Rough figures, taken from calculations and perturbed at random.

In the approximate HSE06 + SOC description of an InAlAs (In fraction 0.0625)/InPSb (Sb fraction 0.3125) heterostructure grown on InP(001), the VBM of In0.0625Al0.9375As relative to InP0.6875Sb0.3125 is about -0.80 eV.
Within the approximate DFT-HSE06 approximation, the interfacial segregation energy relative to bulk GaAs for Bi in place of As at the interface of Al0.25Ga0.75As on GaAs(001) (1.56×10¹⁴ per cm²) takes the value 0.10 eV.
Approximate DFT-r2SCAN interfacial segregation energy relative to bulk In0.5Al0.5As for an interfacial Ge impurity occupying the Al, Ga or In site in the In0.5Al0.5As-on-In0.5Ga0.5As(001) heterostructure (at a coverage of 1.44 × 10¹⁴ atoms cm⁻²): about -0.10 eV.
Using approximate PBE0, we find that the E_b ((Sn_Hf–O_i)⁺ from Sn_Hf⁰ + O_i⁺, positive means attraction) for Sn_Hf–O_i in monoclinic HfO2 is 0.21 eV.
